{"formula": "CaMg3(HfO3)4", "sg": "R32", "case": "Li on Mg's site", "xc": "ML-HSE06", "remark": "further charges may be stable", "transition level above valence band (0/-1) [eV]": 0.70}
{"formula": "orthorhombic BaScAgTe3", "sg": "Cmcm", "case": "missing Ag atom", "xc": "ML-r²SCAN+rVV10 with HSE06 band edges", "remark": "further charges may be stable", "transition level above valence band (0/-1) [eV]": 0.00}
{"formula": "triclinic TeSe", "sg": "P1", "case": "N dopant on a Se site", "xc": "ML-DD-RSH-CAM", "remark": "further charges may be stable", "transition level above valence band (0/-1) [eV]": 0.27}
{"formula": "kotoite-type magnesium orthoborate", "case": "Ru dopant on a Mg site", "xc": "ML-HSE06", "remark": "further charges may be stable", "transition level above valence band (0/-1) [eV]": 5.64}
{"formula": "ferroelectric ammonium sulfate", "case": "missing H atom", "xc": "ML-r²SCAN+rVV10 with HSE06 band edges", "remark": "further charges may be stable", "transition level above valence band (0/-1) [eV]": 2.41}
{"formula": "monoclinic Na2CrVSe4", "sg": "P2/m", "case": "Ag dopant on a vanadium site", "xc": "ML-HSE06", "remark": "further charges may be stable", "transition level above valence band (0/-1) [eV]": 0.36}
{"formula": "monoclinic AuAsO4", "sg": "C2/c", "case": "N dopant on an As site", "xc": "ML-r²SCAN with HSE06 band edges", "remark": "further charges may be stable", "transition level above valence band (0/-1) [eV]": 2.82}
{"formula": "orthorhombic SiSeS", "sg": "Cmmm", "case": "N dopant on a Se site", "xc": "ML-r²SCAN+rVV10 with HSE06 band edges", "remark": "further charges may be stable", "transition level above valence band (0/-1) [eV]": 0.97}
{"formula": "rhombohedral Y6Sc2In2O15", "sg": "R-3", "case": "Sn dopant on an Y site", "xc": "ML-HSE06", "remark": "further charges may be stable", "transition level above valence band (0/-1) [eV]": 3.93}
{"formula": "rhombohedral ordered In1.5Al0.5O3", "sg": "R-3", "case": "Ag dopant on an Al site", "xc": "ML-r²SCAN with HSE06 band edges", "remark": "further charges may be stable", "transition level above valence band (0/-1) [eV]": 2.18}
{"formula": "orthorhombic strontium orthogermanate", "sg": "Fddd", "case": "Al dopant on a Ge site", "xc": "ML-HSE06", "remark": "further charges may be stable", "transition level above valence band (0/-1) [eV]": 1.40}
{"formula": "tetragonal Hf5Cd3Ag6Sn3Se16", "sg": "I-42m", "case": "Li dopant on a Cd site", "xc": "ML-r²SCAN with HSE06 band edges", "remark": "further charges may be stable", "transition level above valence band (0/-1) [eV]": 0.10}
{"formula": "monoclinic Ag2CdSiTe4", "sg": "C2", "case": "missing Ag atom", "xc": "ML-r²SCAN+rVV10 with HSE06 band edges", "remark": "further charges may be stable", "transition level above valence band (0/-1) [eV]": 0.04}
{"formula": "barytocalcite barium calcium carbonate", "case": "Li dopant on a Ca site", "xc": "ML-r²SCAN with HSE06 band edges", "remark": "further charges may be stable", "transition level above valence band (0/-1) [eV]": 1.54}
{"formula": "Sr2GeS4", "sg": "Ama2", "case": "Mn on Ge's site", "xc": "ML-r²SCAN+rVV10 with HSE06 band edges", "remark": "further charges may be stable", "transition level above valence band (0/-1) [eV]": 1.80}
{"formula": "tetragonal BeCN2", "sg": "I-4m2", "case": "Li dopant on a Be site", "xc": "ML-DD-RSH-CAM", "remark": "further charges may be stable", "transition level above valence band (0/-1) [eV]": 1.27}
{"formula": "orthorhombic antimony trisulfide", "sg": "Pnma", "case": "C dopant on a Sb site", "xc": "ML-r²SCAN+rVV10 with HSE06 band edges", "remark": "further charges may be stable", "transition level above valence band (0/-1) [eV]": 0.45}
{"formula": "orthorhombic rubidium stannate", "sg": "Cmcm", "case": "Tc dopant on an O site", "xc": "ML-r²SCAN with HSE06 band edges", "remark": "further charges may be stable", "transition level above valence band (0/-1) [eV]": 3.32}
{"formula": "triclinic CaMg3Al2Te7", "sg": "P1", "case": "missing Mg atom", "xc": "ML-r²SCAN+rVV10 with HSE06 band edges", "remark": "further charges may be stable", "transition level above valence band (0/-1) [eV]": 0.93}
{"formula": "SrMg5As4", "sg": "P-3m1", "case": "Cr on Mg's site", "xc": "ML-r²SCAN with HSE06 band edges", "remark": "further charges may be stable", "transition level above valence band (0/-1) [eV]": 0.87}
{"formula": "rhombohedral Ba2Mg(BO3)2", "sg": "R-3m", "case": "Ni dopant on a Mg site", "xc": "ML-DD-RSH-CAM", "remark": "further charges may be stable", "transition level above valence band (0/-1) [eV]": 5.76}
{"formula": "tetragonal Zn2HfO4", "sg": "P4_322", "case": "missing Hf atom", "xc": "ML-HSE06", "remark": "further charges may be stable", "transition level above valence band (0/-1) [eV]": 1.36}
{"formula": "orthorhombic TiSn4B12O25", "sg": "I2_12_12_1", "case": "B antisite on the Sn site", "xc": "ML-HSE06", "remark": "further charges may be stable", "transition level above valence band (0/-1) [eV]": 3.02}
{"formula": "monoclinic Ba2VN3", "sg": "C2/c", "case": "native N interstitial", "xc": "ML-DD-RSH-CAM", "remark": "further charges may be stable", "transition level above valence band (0/-1) [eV]": 2.12}